Surrogate-model predictions

{"formula": "hexagonal MnBi(10-10)/monoclinic Cu6Sn5(001)", "xc": "surrogate r²SCAN+rVV10", "interface separation energy [J m⁻²]": 1.48}
{"formula": "orthorhombic SiS2(100)/monoclinic ZnSiO3(100)", "xc": "surrogate r²SCAN+rVV10", "interface separation energy [J m⁻²]": 0.34}
{"formula": "cubic MgAg(100)/hexagonal LaZn5(10-10)", "xc": "surrogate r²SCAN+rVV10", "interface separation energy [J m⁻²]": 2.26}
{"formula": "orthorhombic BiVO4(010)/α-GaF3(01-12)", "xc": "surrogate r²SCAN+rVV10", "interface separation energy [J m⁻²]": 1.06}
{"formula": "Pd(001) on top of rhombohedral MoB2-type MoB2(01−12)", "xc": "surrogate r²SCAN+rVV10", "remark": "this method has passed no lab check, and failed one on pairs that react", "work of interfacial separation per unit area [J m⁻²]": 4.21}
{"formula": "rhombohedral perovskite CsGeI3(11-20)/orthorhombic Zn2SnO4(010) [spinel (110)]", "xc": "surrogate r²SCAN+rVV10", "interface separation energy [J m⁻²]": 0.49}
{"formula": "cubic Ge(110)/orthorhombic Sb2Se3(101)", "xc": "surrogate r²SCAN+rVV10", "interface separation energy [J m⁻²]": 0.72}
{"formula": "tetragonal MoO2(001)/cubic LaNi2(110)", "xc": "surrogate r²SCAN+rVV10", "interface separation energy [J m⁻²]": 2.35}
{"formula": "hexagonal ZrNi3(10-10)/tetragonal BaSe3(100)", "xc": "surrogate r²SCAN+rVV10", "remark": "this method failed a lab check: work of separation", "interface separation energy [J m⁻²]": 2.69}
{"formula": "Ag(001) on top of TiO2(001) (anatase type)", "xc": "surrogate r²SCAN+rVV10", "remark": "this method failed a lab check: a work of adhesion's change between two substrates", "work of interfacial separation per unit area [J m⁻²]": 0.76}
{"formula": "tetragonal Ti2N(111)/L-Mg2NF(101)", "xc": "surrogate r²SCAN+rVV10", "remark": "this method failed a lab check: work of separation", "interface separation energy [J m⁻²]": 1.4}
{"formula": "tetragonal Sr4P2O(110)/monoclinic HfO2(10-1)", "xc": "surrogate r²SCAN+rVV10", "interface separation energy [J m⁻²]": 1.13}
{"formula": "hexagonal AuSn(10-10)/inverse perovskite Ti3AlN(100)", "xc": "surrogate r²SCAN+rVV10", "interface separation energy [J m⁻²]": 2.14}
{"formula": "B1 ThSe(100)/tetragonal Sr2Nb5O9(001)", "xc": "surrogate r²SCAN+rVV10", "interface separation energy [J m⁻²]": 2.04}
{"formula": "rhombohedral NiS(11-20)/hexagonal La10Si8O3(10-10)", "xc": "surrogate r²SCAN+rVV10", "interface separation energy [J m⁻²]": 2.04}
{"formula": "hexagonal TaSi2(10-10)/triclinic Te3SeO8(001)", "xc": "surrogate r²SCAN+rVV10", "remark": "this method failed a lab check: work of separation", "interface separation energy [J m⁻²]": 2.59}